Surrogate-model predictions

Q: What does estimated hybrid DFT (HSE06) give for As on O's site next to Be on Ge's site in α-quartz GeO2 in P3121?
A: The association energy for neutral pair from neutral constituents (isolated defects minus complex) is 3.88 eV.

Q: What does ML-predicted hybrid DFT (HSE06) give for the Ba-P pair (BaSi–PO) in sinoite (Si2N2O) (remark: shallow levels aren't counted)?
A: The (0/-1) charge transition level above the VBM is 2.87 eV.

Q: What does estimated hybrid DFT (HSE06) give for Co diffusing interstitially in O1 Sn1 in No. 129 (tetragonal, triply positive)?
A: The migration barrier is 0.83 eV.

Task: estimate the ML-hybrid DFT (HSE06) result for Cd diffusing interstitially in La2 O3 in No. 164 (hexagonal, doubly positive).
Answer: migration barrier 0.73 eV